Machine-learning estimates, not calculations

When B on Al's site next to Ti on Al's site in theta-Al2O3 in C2/m is calculated with estimated hybrid DFT (HSE06), the association energy (energy released on pairing) for B(Al)⁰ + Ti(Al)⁺ ⇌ (B(Al)–Ti(Al))⁺ is 0.17 eV. We ran estimated hybrid DFT (HSE06) on an O(i)-Zn(In) pair in zinc-blende InP and found that its association energy (energy released on pairing) for Zn(In)⁻ + O(i)⁰ ⇌ (Zn(In)–O(i))⁻ is 0.12 eV. When vacancy-assisted diffusion of substitutional F on Si sites in C54 TiSi2 in Fddd is calculated with ML-predicted DFT (r2SCAN), the migration barrier is 1.08 eV. We ran estimated hybrid DFT (HSE06) on Sn migration by the vacancy mechanism in SiC in F-43m (3C, on C's site, paired with a vacancy of C, charge -2) and found that its migration barrier is 5.14 eV. When Hf on Ga's site next to Si on Ga's site in CuAu-I ordered InGaAs2 in P-4m2 (an ordered alloy) is calculated with ML-hybrid DFT (HSE06), the association energy (energy released on pairing) for neutral pair from neutral constituents is -0.26 eV. We ran ML-DFT (r2SCAN) on diffusion of interstitial N in polar orthorhombic HfO2 in Pca2_1 (-1 charge state) and found that its migration barrier is 1.04 eV. We ran estimated hybrid DFT (HSE06) on a F(i)-S(C) pair in C in Fd-3m and found that its association energy (energy released on pairing) for S(C)⁰ + F(i)⁻ ⇌ (S(C)–F(i))⁻ is 1.03 eV. We ran estimated hybrid DFT (HSE06) on a W(Zr)-Nb(Zr) pair in monoclinic ZrO2 and found that its association energy (energy released on pairing) for Nb(Zr)⁺ + W(Zr)⁺ ⇌ (Nb(Zr)–W(Zr))²⁺ is -0.06 eV. We ran ML-hybrid DFT (HSE06) on a Mg(Si)-Ga(Si) pair in zinc-blende Si0.5Ge0.5 (an ordered alloy) and found that its association energy (energy released on pairing) for Ga(Si)⁻ + Mg(Si)⁻ ⇌ (Ga(Si)–Mg(Si))²⁻ is -0.22 eV. When interstitial K next to interstitial O in HfZrO4 in Pc (an ordered alloy) is calculated with ML-predicted hybrid DFT (HSE06) (remark: shallow levels aren't counted), the (+/-) defect level below the bottom of the conduction band is 3.53 eV. When a Zr(Zn)-Zr(Zn) pair in sphalerite (ZnS) is calculated with ML-estimated hybrid DFT (HSE06), the association energy (energy released on pairing) for Zr(Zn)⁺ + Zr(Zn)⁺ ⇌ (Zr(Zn)–Zr(Zn))²⁺ is 0.53 eV. We ran surrogate hybrid DFT (HSE06) on C migration by the vacancy mechanism in ZnTe in F-43m (zinc-blende, on Te's site, paired with a vacancy of Te, charge -1) and found that its migration barrier is 2.03 eV. We ran ML-predicted hybrid DFT (HSE06) on an O(i)-C(N) pair in 2H-AlN (remark: shallow levels aren't counted) and found that its (2+/+) defect level above the top of the valence band is 1.28 eV. We ran ML-hybrid DFT (HSE06) on a Sn(Ga)-Mo(Ga) pair in alpha-GaN (remark: shallow levels aren't counted) and found that its (3+/2+) defect level above the top of the valence band is 1.05 eV. When a H(i)-Ca(In) pair in bixbyite In2O3 is calculated with ML-estimated hybrid DFT (HSE06) (remark: shallow levels aren't counted), the (+/0) defect level above the top of the valence band is 0.33 eV. When a Cr(i)-C(O) pair in bromellite (BeO) is calculated with ML-predicted hybrid DFT (HSE06), the association energy (energy released on pairing) for E_F at the VBM is -3.65 eV. We ran ML-predicted DFT (r2SCAN) on diffusion of interstitial C in rutile GeO2 in P4_2/mnm (+4 charge state) and found that its migration barrier is 1.33 eV. When interstitial H next to interstitial Na in cubic Y2O3 in Ia-3 is calculated with estimated hybrid DFT (HSE06) (remark: shallow levels aren't counted), the (2+/0) defect level above the top of the valence band is 3.17 eV. We ran ML-predicted DFT (r2SCAN) on vacancy-assisted diffusion of substitutional Se on O sites in garnet Y3Al5O12 in Ia-3d (neutral) and found that its migration barrier is 3.64 eV. We ran ML-hybrid DFT (HSE06) on S on O's site next to Zr on Hf's site in HfSiO4 in I41/amd and found that its association energy (energy released on pairing) for E_F at the CBM is 0.12 eV. When Co migration by the interstitial mechanism in AlAs in F-43m (zinc-blende, charge +1) is calculated with ML-predicted DFT (r2SCAN), the migration barrier is 0.68 eV. When O on N's site next to interstitial F in Si2N2O in Cmc21 is calculated with ML-predicted hybrid DFT (HSE06), the association energy (energy released on pairing) for neutral pair from neutral constituents is 5.84 eV. We ran ML-predicted DFT (r2SCAN) on vacancy-assisted diffusion of substitutional Nb on Mg sites in rock-salt MgO in Fm-3m (-1 charge state) and found that its migration barrier is 3.18 eV. When a P(Si)-Li(Si) pair in α-quartz SiO2 in P3_221 is calculated with surrogate hybrid DFT (HSE06), the association energy (energy released on pairing) for neutral pair from neutral constituents is 6.31 eV. We ran estimated DFT (r2SCAN) on diffusion of interstitial B in β-Ga2O3 in C2/m (+1 charge state) and found that its migration barrier is 1.15 eV. We ran ML-hybrid DFT (HSE06) on a Cl(i)-Si(N) pair in zinc-blende BN and found that its association energy (energy released on pairing) for neutral pair from neutral constituents is 3.9 eV. When interstitial Cr next to interstitial Cr in wurtzite ZnO in P63mc is calculated with ML-predicted hybrid DFT (HSE06) (remark: shallow levels aren't counted), the (3+/2+) defect level above the top of the valence band is 0.74 eV. When F migration by the vacancy mechanism in TiO2 in I41/amd (anatase, on O's site, paired with a vacancy of O, charge +3) is calculated with surrogate hybrid DFT (HSE06), the migration barrier is 1.28 eV.